Within ML-r2SCAN+rVV10, a-SnInGaOx (Sn:In:Ga = 53:25:22) (remark: a learned potential made the glass) is found to have a density of 6.45 g/cm³.